# Learned estimates of DFT results for materials that may not exist (not calculations)

| Formula | Space group | Case | Method | Result |
|---|---|---|---|---|
| HfZr2N | C2/m, #12 | (13-1) facet | an ML model of the study of adsorption in HSE06+D4 (starting from r2SCAN's structures) | HSE06-D4 E_ad of H -1.62 eV |
| ScNi6SnBiP2 | Pmmn | (122) surface | ML-r2SCAN | r²SCAN adsorption energy of H -0.70 eV |
| AgPtIrO6 | P-31c, #163 | (10-13) facet | ML-RPBE | O adsorption energy (RPBE) 2.41 eV |
| AuZnGa4 | P222, #16 | (021) facet | ML-RPBE | RPBE-calculated adsorption energy E_ads for CO -0.16 eV |
| YTeAg | Cmcm | (110) surface | ML-r2SCAN | r²SCAN adsorption energy of H -0.25 eV |
| AgCuSb2Se4 | P21/m | (100) surface | ML-RPBE | H adsorption energy (RPBE) 0.80 eV |
| In2GaSi69 | R-3m | (01-18) surface | ML-RPBE | C adsorption energy (RPBE) 2.45 eV |
| IrLa7Bi2Si6 | P-3m1, #164 | (10-10) facet | ML-r2SCAN | adsorption energy of CH3 calculated with the r²SCAN functional 0.10 eV |